Estimates, from a fitted model

For each compound: ML-estimated band gap [eV]; ML-estimated volume per atom [Å³]
Zr0.9Hf0.1ClN = 2.74 17.6
Cu2NCl = 1.98 16.1
Cs0.8Rb1.2SeF6 = 5.12 19.1
AgBO2 = 3.00 11.8
CsSn0.45Ge0.55Br3 = 2.02 37
Cs2TiAg2Se4 = 2.02 30
SmMgAsO = 2.00 18.8
Al0.6Ga0.4CuTe2 = 1.61 27